Surrogate-model predictions

ML-r²SCAN+rVV10 predicts that TiB (001) (Pnma) on a SrS (100) (Fm-3m) substrate (remark: this method failed a lab check: work of separation) has a work per unit area to separate the interface into two free surfaces of 1.26 J m⁻². ML-r²SCAN+rVV10 predicts that NiAl (110) (Pm-3m) on a Cu<sub>2</sub>SnTe<sub>3</sub> (010) (Imm2) substrate has a work per unit area to separate the interface into two free surfaces of 1.25 J m⁻². ML-r²SCAN+rVV10 predicts that Ba<sub>2</sub>Nb<sub>5</sub>O<sub>9</sub> (001) (P4/mmm) on a LaRh (001) (Cmcm) substrate has a work per unit area to separate the interface into two free surfaces of 1.97 J m⁻². ML-r²SCAN+rVV10 predicts that ZrC (100) (Fm-3m) on a Mo<sub>3</sub>Ge (100) (Pm-3n) substrate has a work per unit area to separate the interface into two free surfaces of 2.72 J m⁻². ML-r²SCAN+rVV10 gives Mo<sub>3</sub>Ga (100) (Pm-3n) on a ZnAl<sub>2</sub>Se<sub>4</sub> (001) (I-4) substrate (remark: this method failed a lab check: work of separation) a work per unit area to separate the interface into two free surfaces of 1.91 J m⁻². ML-r²SCAN+rVV10 gives MgAu (110) (Pm-3m) on a ZrNi<sub>3</sub> (0001) (P6<sub>3</sub>/mmc) substrate a work per unit area to separate the interface into two free surfaces of 2.9 J m⁻². ML-r²SCAN+rVV10 predicts that VRh<sub>3</sub> (111) (Pm-3m) on a CuAu (110) (P4/mmm) substrate has a work per unit area to separate the interface into two free surfaces of 3.6 J m⁻². ML-r²SCAN+rVV10 gives B (10-11) (R-3m) on a CaMg<sub>2</sub>As<sub>2</sub> (0001) (P-3m1) substrate a work per unit area to separate the interface into two free surfaces of 1.61 J m⁻². ML-r²SCAN+rVV10 gives CoGa (110) (Pm-3m) on a Cr (100) (Im-3m) substrate a work per unit area to separate the interface into two free surfaces of 3.34 J m⁻². ML-r²SCAN+rVV10 predicts that TaSb<sub>2</sub> (10-1) (C2/m) on an InI (010) (Cmcm) substrate (remark: this method failed a lab check: work of separation) has a work per unit area to separate the interface into two free surfaces of 0.46 J m⁻². ML-r²SCAN+rVV10 predicts that Sr (10-11) (P6<sub>3</sub>/mmc) on a ZrNi<sub>3</sub> (10-11) (P6<sub>3</sub>/mmc) substrate has a work per unit area to separate the interface into two free surfaces of 2.43 J m⁻². ML-r²SCAN+rVV10 gives BAs (111)B (F-43m) on a KYS<sub>2</sub> (0001) (R-3m) substrate a work per unit area to separate the interface into two free surfaces of 0.39 J m⁻². ML-r²SCAN+rVV10 predicts that SiSe<sub>2</sub> (010) (Ibam) on a GeO<sub>2</sub> (101) (P4<sub>2</sub>/mnm) substrate has a work per unit area to separate the interface into two free surfaces of 0.19 J m⁻². ML-r²SCAN+rVV10 predicts that Ti (0001) (P6<sub>3</sub>/mmc) on an Ag (110) (Fm-3m) substrate has a work per unit area to separate the interface into two free surfaces of 2.93 J m⁻². ML-r²SCAN+rVV10 predicts that FeB (110) (Pnma) on a CsICl<sub>2</sub> (01-12) (R-3m) substrate (remark: this method failed a lab check: work of separation) has a work per unit area to separate the interface into two free surfaces of 0.9 J m⁻². ML-r²SCAN+rVV10 predicts that SiC (110) (F-43m) on an AgTaF<sub>6</sub> (001) (P4<sub>2</sub>/mcm) substrate has a work per unit area to separate the interface into two free surfaces of 1.36 J m⁻². ML-r²SCAN+rVV10 predicts that PtGe (101) (Pnma) on a NbP (103) (I4<sub>1</sub>md) substrate has a work per unit area to separate the interface into two free surfaces of 2.24 J m⁻². ML-r²SCAN+rVV10 predicts that Pd<sub>5</sub>B<sub>2</sub> (100) (C2/c) on a Ga<sub>2</sub>O<sub>3</sub> (01-12) (R-3c) substrate (remark: this method failed a lab check: work of separation) has a work per unit area to separate the interface into two free surfaces of 1.79 J m⁻². ML-r²SCAN+rVV10 gives Co<sub>2</sub>B (211) (I4/mcm) on a VNi<sub>3</sub> (001) (I4/mmm) substrate a work per unit area to separate the interface into two free surfaces of 5.5 J m⁻². ML-r²SCAN+rVV10 predicts that Fm-3m PbSe(110) on I-43d Sc4C3(110) has a work per unit area to separate the interface into two free surfaces of 2.17 J m⁻². ML-r²SCAN+rVV10 predicts that Cmcm HfGe2(001) on Fm-3m YH2(111) has a work per unit area to separate the interface into two free surfaces of 1.85 J m⁻². ML-r²SCAN+rVV10 gives Zr (10-11) (P6<sub>3</sub>/mmc) on a V<sub>2</sub>AlC (10-10) (P6<sub>3</sub>/mmc) substrate a work per unit area to separate the interface into two free surfaces of 3.04 J m⁻². ML-r²SCAN+rVV10 gives Nb<sub>5</sub>Se<sub>4</sub> (100) (I4/m) on a Bi (01-12) (R-3m) substrate a work per unit area to separate the interface into two free surfaces of 0.57 J m⁻². ML-r²SCAN+rVV10 predicts that WC (11-20) (P-6m2) on a B<sub>13</sub>C<sub>2</sub> (0001) (R-3m) substrate has a work per unit area to separate the interface into two free surfaces of 5.42 J m⁻². ML-r²SCAN+rVV10 predicts that Fm-3m ScS(100) on R-3m KErS2(10-14) (remark: this method failed a lab check: work of separation) has a work per unit area to separate the interface into two free surfaces of 0.65 J m⁻². ML-r²SCAN+rVV10 predicts that Ni(111) on Mo2C(101) (ζ-Fe2N structure) (remark: this method has passed no lab check, and failed one on pairs that react) has a reversible work per unit area to separate the interface into two free surfaces of 4.12 J m⁻². ML-r²SCAN+rVV10 gives SrHg (111) (Pm-3m) on a Ba<sub>2</sub>ZnN<sub>2</sub> (001) (I4/mmm) substrate (remark: this method failed a lab check: work of separation) a work per unit area to separate the interface into two free surfaces of 0.85 J m⁻². ML-r²SCAN+rVV10 predicts that Ni<sub>2</sub>B (110) (I4/mcm) on a TiS<sub>3</sub> (001) (P2<sub>1</sub>/m) substrate (remark: this method failed a lab check: work of separation) has a work per unit area to separate the interface into two free surfaces of 1.96 J m⁻². ML-r²SCAN+rVV10 gives LaAsTe (001) (Pnma) on a RuGa<sub>2</sub> (001) (Fddd) substrate a work per unit area to separate the interface into two free surfaces of 1.49 J m⁻². ML-r²SCAN+rVV10 predicts that YB<sub>6</sub> (110) (Pm-3m) on a BaZnO<sub>2</sub> (0001) (P3<sub>1</sub>21) substrate (remark: this method failed a lab check: work of separation) has a work per unit area to separate the interface into two free surfaces of 2.04 J m⁻². ML-r²SCAN+rVV10 gives F-43m GaSb(110) on Ama2 Sr2SnS4(100) a work per unit area to separate the interface into two free surfaces of 0.47 J m⁻². ML-r²SCAN+rVV10 gives ScB<sub>2</sub> (11-20) (P6/mmm) on a Zr<sub>3</sub>Si (100) (P4<sub>2</sub>/n) substrate a work per unit area to separate the interface into two free surfaces of 4.06 J m⁻².